Machine-learning estimates, not calculations

m-HfO2, Ag-F pair (Ag(Hf)–F(i)) by surrogate HSE06 (remark: shallow levels aren't counted) -> charge-state transition level (-2/-4) referenced to the VBM 2.54 eV